Estimated by a model fitted to DFT

{"compound": "monoclinic ZrO2", "system": "nearest-neighbour pair of Nb occupying one Zr site and an interstitial C atom", "method": "ML-HSE06", "remark": "shallow levels aren't counted", "transition level above valence band (-2/-3) [eV]": 4.96}
{"compound": "A-type La2O3", "system": "complex of Si in place of one La atom and an extra, interstitial N atom", "method": "ML-estimated HSE06", "remark": "shallow levels aren't counted", "transition level above valence band (+3/+2) [eV]": 2.06}
{"compound": "3C-SiC", "space_group": "F-43m", "system": "As_Si-C_Si pair", "method": "surrogate HSE06", "energy gain upon As_Si(+1) + C_Si(0) → As_Si–C_Si(+1) [eV]": 0.04}
{"compound": "monoclinic HfO2", "space_group": "P21/c", "system": "O vacancy and one P atom in place of a host Hf atom side by side", "method": "ML-predicted HSE06", "binding energy (positive if they attract) (Fermi level at the host's own trapped hole's level) [eV]": 0.63}
{"compound": "θ-Al2O3", "space_group": "C2/m", "system": "Ni at an interstitial site next to Mg on the Al sublattice", "method": "ML-estimated HSE06", "binding energy (positive if they attract) (Mg_Al(-1) + Ni_i(0) → Mg_Al–Ni_i(-1)) [eV]": 0.33}
{"compound": "wurtzite GaN", "space_group": "P63mc", "system": "1NN complex of Hf at a site normally held by Ga with Sn on the Ga sublattice", "method": "surrogate HSE06", "remark": "shallow levels aren't counted", "transition level above valence band (+2/+1) [eV]": 3.09}
{"compound": "bulk 2H-WS2", "system": "Cu_W-Cu_W pair", "method": "ML-predicted HSE06", "stabilization energy of the pair in Cu_W(0) + Cu_W(0) → Cu_W–Cu_W(0) [eV]": 0.94}
{"compound": "3C-GaP", "system": "first-neighbour pair formed by substitutional Ti on the Ga site and one W atom in place of a host Ga atom", "method": "ML-HSE06", "binding energy for all-neutral constituents [eV]": 0.35}
{"compound": "ceria (CeO2)", "space_group": "Fm-3m", "system": "Zn_Ce-V_O pair", "method": "ML-predicted HSE06", "remark": "shallow levels aren't counted", "(+2/0) level measured from the valence band maximum [eV]": 0.85}
{"compound": "rutile GeO2", "space_group": "P42/mnm", "system": "complex of a Cu atom occupying a Ge site and a F atom occupying an O site", "method": "surrogate HSE06", "equilibrium binding energy at the conduction band's bottom [eV]": 1.89}
{"compound": "HfZrO4", "space_group": "Pc", "system": "single Re atom replacing Zr next to the Y_Zr substitutional defect, an ordered alloy", "method": "ML-HSE06", "remark": "shallow levels aren't counted", "0/-1 level, VBM-referenced [eV]": 3.79}
{"compound": "alpha-quartz SiO2", "space_group": "P3221", "system": "vacancy on the Si sublattice directly beside Y at a site normally held by Si", "method": "ML-predicted HSE06", "remark": "shallow levels aren't counted", "-1/-2 charge-state transition energy above the VBM [eV]": 4.47}
{"compound": "ZnO", "space_group": "P63mc", "system": "Cr on interstitial sites with charge 0, wurtzite", "method": "surrogate r2SCAN", "kinetic barrier to long-range diffusion [eV]": 0.93}
{"compound": "2H-AlN", "system": "As on N's site next to interstitial Co", "method": "surrogate HSE06", "remark": "shallow levels aren't counted", "thermodynamic charge transition level (+2/+1) from the valence band [eV]": 1.85}
{"compound": "β-Ga2O3", "system": "first-neighbour pair formed by the Hf-on-Ga substitution and a single Cd atom replacing Ga", "method": "ML-predicted HSE06", "remark": "shallow levels aren't counted", "thermodynamic +1/0 level above the valence band [eV]": 0.56}
{"compound": "rutile SnO2", "system": "K atom occupying a Sn site paired with Si at a Sn site", "method": "ML-HSE06", "remark": "shallow levels aren't counted", "depth of the 0/-1 level below the CBM [eV]": 1.89}
{"compound": "h-BN", "space_group": "P63/mmc", "system": "Zr on the B site next to the N vacancy", "method": "estimated HSE06", "remark": "shallow levels aren't counted", "ε(+1/0) − E_V [eV]": 2.43}
{"compound": "zinc-blende BAs", "system": "Sr(B) diffusing via V(B) in the +2 charge state", "method": "estimated r2SCAN", "migration enthalpy [eV]": 3.5}
{"compound": "silicon", "system": "S on Si's site next to interstitial Li", "method": "ML-predicted HSE06", "fixed-charge binding energy (q = +1) [eV]": 0.69}
{"compound": "GaAs", "space_group": "F-43m", "system": "P_i(0), zinc-blende", "method": "ML-HSE06", "diffusion barrier [eV]": 0.66}
{"compound": "2H-MoS2", "space_group": "P63/mmc", "system": "1NN complex of the Ti-on-Mo substitution with one Ni atom in an interstitial position", "method": "ML-estimated HSE06", "reaction energy gain for Ti_Mo(-1) + Ni_i(+1) → Ti_Mo–Ni_i(0) [eV]": 0.88}
{"compound": "Cu2O", "space_group": "Pn-3m", "system": "-1 state of the B interstitial, cuprite", "method": "ML-predicted r2SCAN", "long-range migration barrier [eV]": 1.12}
{"compound": "hafnon, HfSiO4", "system": "B_Si substitution paired with tantalum substituting for silicon", "method": "estimated HSE06", "remark": "shallow levels aren't counted", "transition level above valence band (+1/0) [eV]": 0.93}
{"compound": "ZrSiO4", "space_group": "I41/amd", "system": "Ge on Zr's site next to Te on O's site", "method": "estimated HSE06", "binding energy (positive if they attract) (Ge_Zr(0) + Te_O(0) → Ge_Zr–Te_O(0)) [eV]": 1.26}